{"compound": "InNaRbC2", "space_group": "P-1", "system": "(01-1)-oriented surface", "method": "ML-r2SCAN", "ionization potential [eV]": 2.56}